Machine-learning estimates, not calculations

We ran ML-r2SCAN+rVV10 on R-3m RbLaSe2(0001) on R3m InSe(0001) and found that its W_sep is 0.15 J m-2.
We ran ML-r2SCAN+rVV10 on P-3m1 Co2AlSi2(0001) on Cmc21 Al4CO4(110) (remark: this method failed a lab check: work of separation) and found that its W_sep is 1.01 J m-2.
We ran ML-r2SCAN+rVV10 on Pm-3m LaCd(110) grown on I4/m Hf5Te4(100) and found that its W_sep is 1.2 J m-2.
We ran ML-r2SCAN+rVV10 on Fm-3m HfB12(111) grown on R-3 ZnGeO3(0001) (remark: this method failed a lab check: work of separation) and found that its W_sep is 1.12 J m-2.
When Fd-3m LuRh2(100) grown on Pm-3m YPd3(100) is calculated with ML-r2SCAN+rVV10, the W_sep is 3.79 J m-2.
We ran ML-r2SCAN+rVV10 on F-43m ZnTe(111)B on P3121 Se(10-10) and found that its W_sep is 0.27 J m-2.
We ran ML-r2SCAN+rVV10 on Pnnm NiSb2(010) grown on Pm-3m VIr3(110) and found that its W_sep is 3.4 J m-2.
We ran ML-r2SCAN+rVV10 on Cu3Au(111) deposited on HfN(001) (remark: this method has passed no lab check, and failed one on pairs that react) and found that its W_sep is 2.71 J m-2.